Estimated by a model fitted to DFT

Task: estimate the estimated HSE06 result for F on O's site next to interstitial Ga in beta-Ga2O3 in C2/m.
Answer: binding energy of the complex for neutral pair from neutral constituents (isolated defects minus complex) 0.32 eV

Q: What does ML-predicted HSE06 give for Nb on Mg's site next to Ti on Mg's site in MgO in Fm-3m (remark: shallow levels aren't counted)?
A: The (4+/3+) charge transition level above the VBM is 2.18 eV.

Task: estimate the surrogate r²SCAN result for Lu migration by the vacancy mechanism in Al2O3 in C2/m (θ-phase, on Al's site, paired with a vacancy of Al, charge -3).
Answer: migration barrier 2.72 eV

Task: estimate the ML-HSE06 result for the complex formed by a substitutional Zn impurity at the Y site and an O monovacancy in cubic yttrium sesquioxide.
Answer: binding energy of the complex for neutral pair from neutral constituents (isolated defects minus complex) 4.13 eV

Task: estimate the estimated HSE06 result for Cl on Te's site next to interstitial vanadium (V, which isn't a vacancy) in ZnTe in F-43m (remark: shallow levels aren't counted).
Answer: (2+/0) charge transition level below the CBM 0.95 eV

Q: What does estimated r²SCAN give for interstitial Co diffusion in cubic elemental silicon in #227 (diamond-cubic, 1- charge state)?
A: The migration barrier is 0.32 eV.

Task: estimate the ML-HSE06 result for the complex formed by a substitutional Al impurity at the Hf site and a substitutional Sr impurity at the Hf site in monoclinic ordered Hf0.5Zr0.5O2 in #7 (alloy in an ordered configuration).
Answer: binding energy of the complex for Al(Hf) (q = -1) + Sr(Hf) (q = 0) ⇌ (Al(Hf)-Sr(Hf)) (q = -1) (isolated defects minus complex) 1.43 eV

Q: What does ML-HSE06 give for N on C's site next to interstitial Na in 4H-SiC in P63mc?
A: The binding energy of the complex for N(C) (q = +1) + Na(i) (q = +1) + 2 e⁻ ⇌ (N(C)-Na(i)) (q = 0) (isolated defects minus complex) is 0.45 eV.

Q: What does ML-predicted HSE06 give for the complex formed by a substitutional Na impurity at the Hf site and a substitutional Y impurity at the Hf site in ferroelectric orthorhombic hafnium(IV) oxide?
A: The binding energy of the complex for n-type limit, EF = Ec (isolated defects minus complex) is -0.42 eV.

Task: estimate the surrogate HSE06 result for the complex formed by a Ge substitutional and a Na substitutional in cubic diamond (carbon) (remark: shallow levels aren't counted).
Answer: (−/2−) charge transition level above the VBM 4.85 eV

Task: estimate the ML-HSE06 result for the complex formed by a substitutional Ga impurity at the Si site and an interstitial N atom in low quartz (silicon(IV) oxide) (remark: shallow levels aren't counted).
Answer: (2+/+) charge transition level above the VBM 0.28 eV

Task: estimate the estimated HSE06 result for the complex formed by a substitutional P impurity at the N site and a substitutional Re impurity at the Ga site in wurtzite gallium mononitride (remark: shallow levels aren't counted).
Answer: (2+/+) charge transition level above the VBM 1.59 eV